# Surrogate-model predictions for real and hypothetical materials

Crystal & Symmetry & System & Method & Result \\
\hline
ThSnCl₆ & No. 163 & - & ML-r2SCAN+rVV10 shifted to the HSE06 gap & 589 nm birefringence 0.024 \\
Rb₃NdAs₂S₈ & No. 14 & - & ML-r2SCAN+rVV10 & density of states effective mass for electrons 1.1 m0 \\
ZnGaFe4SiGe & P63mc & - & ML-DFT (r2SCAN) & average volume per atom 13 Å³ per atom \\
La₂CuGe₂Pb₁₃O₂₂ & No. 1 & for T = 300 K & ML-DFT (r2SCAN) & lattice thermal conductivity κ_L for 100 nm grains 0.8 W/(m K) \\
ZrZn₂Ge & No. 123 & - & ML-DFT (r2SCAN) & colour parameter L* 78 \\
ordered Hg₀.₂₅Zn₀.₇₅Se & No. 31 & for T = 300 K & ML-DFT (r2SCAN) & lattice thermal diffusivity 1.5 mm²/s \\
Y₂Nb₂C₃ & No. 166 & - & ML-DFT (r2SCAN) & hyperbolic window width 0.00 eV \\
ScZr₃Mn₄Si₄ & No. 99 & - & ML-DFT (r2SCAN) & elastic stiffness constant C66 118 GPa \\
La4GaB2 & Cmcm & - & ML-DFT (r2SCAN) & worst-axis resistivity scaling figure of merit ρ_0 × λ 38 ×10⁻¹⁶ Ω m² \\
Hf₃TaMn₄ & No. 166 & - & ML-DFT (r2SCAN) & DOS(E_F) (with SOC) 0.8 per eV per atom \\
GaY₃Si₈ & No. 115 & - & ML-DFT (r2SCAN) & elastic stiffness constant C33 136 GPa \\
Ti4TaIn3 & I4/mmm & - & ML-DFT (r2SCAN) & v_F,rms 2.2 ×10⁵ m/s \\
Cs3Sc2Br9 & R-3c & - & ML-r2SCAN+rVV10 & maximum phonon frequency 311 cm^-1 \\
InCrS2 & Cm & - & ML-DFT (r2SCAN) & density of states effective mass for electrons 3 m0 \\
Na₃TaS₄ & No. 217 & - & ML-r2SCAN+rVV10 & magnetic moment per atom 0.00 μB per atom \\
ordered Ca₃Si₀.₈₇₅Ge₀.₁₂₅O₅ & No. 160 & - & ML-r2SCAN shifted to the HSE06 gap & refractive index at 589 nm 1.7 \\
Sr2Sc2O5 & Pnna & - & ML-r2SCAN shifted to the HSE06 gap & threshold energy for direct absorption of 10 per micrometer 6.0 eV \\
ordered S₀.₅Te₃.₅P & No. 4 & - & ML-r2SCAN+U & phonon free energy at 298 K -51 meV atom⁻¹ \\
Cs₄US₅ & No. 79 & - & ML-r2SCAN+rVV10 & constant-volume specific heat (Cv, 298 K) 0.25 J/g·K \\
Cs₃Sr₂PaS₆ & No. 12 & - & ML-r2SCAN and r2SCAN+rVV10 & sub-bandgap reflectance 0.12 \\
Ga₃Si₂₅Pt₁₅Au₂ & No. 2 & - & ML-DFT (r2SCAN) & K/G 2.5 \\
ordered Ba₁.₇₅Sr₁.₂₅WN₄ & No. 4 & - & ML-DFT (r2SCAN) & estimated E_g (direct) 2.5 eV \\
SbTiO(PO4) & Pnma & at 300 K & ML-DFT (r2SCAN) & upper cut-off frequency enclosing 90% of the integrated spectral thermal conductivity κ(ω) 350 cm^-1 \\
Ac2La2CoRh3 & Pmm2 & - & ML-DFT (r2SCAN) & elastic stiffness constant C13 54 GPa \\